Machine-learning estimates, not calculations

With estimated r2SCAN+rVV10, we obtain for Ti3InN(110) [Pm-3m] on a FeSe2(010) [Pnnm] substrate (remark: this method failed a lab check: work of separation) a work of separation of 3.2 J/m². Calculations on Pb2ZrTiO6(110) [I4mm] [perovskite (100)] on a LiCl(100) [Fm-3m] substrate with estimated r2SCAN+rVV10 yield a work of separation of 0.64 J/m². With estimated r2SCAN+rVV10, we obtain for Fddd TiSi2(111) on I-42m Cu2HgSiTe4(103) (remark: this method failed a lab check: work of separation) a work of separation of 1.19 J/m². Calculations on Pnma SnSe(100) on R-3m Ca2PI(10-14) with estimated r2SCAN+rVV10 yield a work of separation of 0.67 J/m².